Approximate values: calculated results with some random noise added.

The approximate DFT-HSE06 transition level above valence band (+2/+1) for substitutional fluorine on the oxygen site paired with an oxygen self-interstitial in A-type La2O3 (remark: the host may rearrange around F_O–O_i(+2); the host may rearrange around F_O–O_i(+1)) is 0.07 eV.
In the approximate DFT-r2SCAN description of Ga on Mg's site next to Sc on Mg's site in MgO (Fm-3m), the transition level above valence band (0/-1) is about 5.4 eV.
In the case of substitutional lanthanum on the zirconium site paired with substitutional yttrium on the zirconium site in HfZrO4 (Pc, ordered mixed crystal) (remark: the host may rearrange around La_Zr–Y_Zr(+1)), the transition level above valence band (+1/0) from approximate DFT-r2SCAN is about -0.15 eV.
In this work, the transition level above valence band (+1/-1) for substitutional nitrogen on the oxygen site paired with a vacant oxygen site in tetragonal SnO at the approximate DFT-HSE06 level is 0.13 eV.
Question: For Al on Y's site next to Hf on Y's site in cubic Y2O3 (Ia-3), what is the transition level above valence band (+1/0) in approximate DFT-HSE06? Answer: about 4.88 eV.
Applied to substitutional scandium on the hafnium site paired with substitutional tungsten on the hafnium site in monoclinic HfO2, approximate DFT-HSE06 gives the transition level above valence band (-1/-2) as 5.4 eV.
What does approximate PBE0 give for the transition level above valence band (+1/0) of substitutional aluminum on the gallium site paired with an oxygen self-interstitial in InGaZnO4 (P2/m, ordered mixed crystal)? 1.26 eV.
Modelling substitutional sulfur on the oxygen site paired with substitutional zirconium on the hafnium site in monoclinic HfO2 (P2_1/c) with approximate PBE0, one finds that the transition level above valence band (+2/0) is 2.82 eV.
This section concerns tin at a substitutional site paired with a cobalt interstitial in diamond cubic Si (remark: at or just beyond a band edge in HSE06), whose transition level above valence band (+1/0) in approximate DFT-r2SCAN is about 0.8 eV.
Going by approximate DFT-r2SCAN, the transition level above valence band (+1/0) for tellurium at a substitutional site paired with a carbon interstitial in diamond cubic Si (Fd-3m) (remark: the host may rearrange around Te_Si–C_i(+1); the host may rearrange around Te_Si–C_i(0)) should be about 0.9 eV.
Question: For substitutional phosphorus on the silicon site paired with substitutional phosphorus on the silicon site in ZrSiO4 (I4_1/amd), what is the transition level above valence band (0/-2) in approximate DFT-HSE06? Answer: about 5.7 eV.
The value we adopt for the approximate DFT-r2SCAN transition level above valence band (0/-1) of C on N's site next to C on N's site in h-BN (P63/mmc) is 1.73 eV.
The approximate DFT-HSE06 prediction for the transition level above valence band (0/-1) of Ge on C's site next to P on C's site in C (Fd-3m) (remark: at or just beyond a band edge in HSE06) is about 4.94 eV.
We report the approximate DFT-HSE06 transition level above valence band (+2/+1) for substitutional gallium on the zirconium site paired with substitutional silicon on the zirconium site in monoclinic ZrO2 (remark: the host may rearrange around Ga_Zr–Si_Zr(+1); the host may rearrange around Ga_Zr–Si_Zr(+2)) as about 0.6 eV.
The approximate DFT-HSE06 result for the transition level above valence band (-3/-4) of a silicon-on-nitrogen antisite paired with substitutional titanium on the silicon site in β-Si3N4 (remark: some electrons of Si_N–Ti_Si(-3) may be the host's own; some electrons of Si_N–Ti_Si(-4) may be the host's own; Si_N–Ti_Si(-4) may not be converged) is 5.9 eV.
We report the approximate DFT-r2SCAN transition level above valence band (+1/0) for substitutional iron on the gallium site paired with a beryllium interstitial in wurtzite GaN as about 1.96 eV.
The predicted transition level above valence band (-2/-4) for Ba on Hf's site next to Ca on Hf's site in monoclinic HfO2 (P21/c) (remark: the host may rearrange around Ba_Hf–Ca_Hf(-2)), using approximate DFT-HSE06, is about 2.7 eV.
